# Learned estimates of DFT results for real and hypothetical materials (not simulated directly)

compound; space group; functional; energy of the lowest non-ferromagnetic order relative to the ferromagnetic state [meV per magnetic atom]
Bi2MnHfO6; R3; ML-r2SCAN+U; -3
Rb2FeSi3O9; P-1; ML-r2SCAN+U; -3
CsMn3Ge3; P-3m1; ML-r2SCAN+rVV10; -15
V6CuBa; Pm-3; ML-r2SCAN; -27